Surrogate-model predictions

Substitutional Sn on the Al site next to the Li_Al substitutional defect in α-Al2O3 was studied in surrogate HSE06, where its binding energy of the -1 complex equals 1.2 eV. Within ML-estimated HSE06, Mg in place of one B atom next to a vacant N site in zinc-blende BN is found to have a fixed-charge binding energy (q = +2) of 4.29 eV. The Fe_Al substitutional defect as a nearest neighbour of substitutional As on the N site in wurtzite AlN was studied in surrogate HSE06, where its energy released by the reaction As_N(+1) + Fe_Al(0) → As_N–Fe_Al(+1) equals 1.16 eV. The Ti_Si-Cl_i complex in 4H-SiC was studied in ML-estimated HSE06, where its neutral complex dissociation energy equals 1.71 eV. The Mo_Hf-S_O complex in monoclinic HfO2 was studied in estimated HSE06, where its binding energy (positive if they attract) (Mo_Hf(+1) + S_O(0) → Mo_Hf–S_O(+1)) equals 0.43 eV. A complex of Ca occupying one Si site and the Li interstitial at nearest-neighbour separation in diamond cubic Si (space group Fd-3m) was studied in ML-HSE06, where its complex binding energy, Ca_Si(-1) + Li_i(+1) → Ca_Si–Li_i(0) equals 0.88 eV. Within estimated HSE06, the Nb_Ga-Li_i pair in monoclinic Ga2O3 is found to have a pair binding energy at total charge +1 of 0.1 eV. Scandium in place of one zirconium atom beside gallium substituting for zirconium in HfZrO4 (space group Pc) (an ordered alloy) was studied in estimated HSE06, where its association energy for Ga_Zr(-3) + Sc_Zr(-1) → Ga_Zr–Sc_Zr(-4) equals -0.29 eV. Within ML-HSE06, B on Zn's site next to Sn on Zn's site in InGaZnO4 (space group P2/m) (an ordered alloy) is found to have a binding energy, neutral complex from neutral partners of 0.25 eV. Within estimated HSE06, As at a C site paired with interstitial K in diamond is found to have a binding energy of the pair in charge state -1 of 1.61 eV. The Ge_Cu-Sc_Cu complex in cuprite Cu2O was studied in ML-predicted HSE06, where its binding energy (positive if they attract) (between neutral defects) equals 0.54 eV. Within estimated HSE06, O at a site normally held by N immediately neighbouring Na occupying one Ga site in wurtzite GaN (space group P63mc) is found to have a binding energy of the complex formed via Na_Ga(-2) + O_N(+1) → Na_Ga–O_N(-1) of 1.84 eV.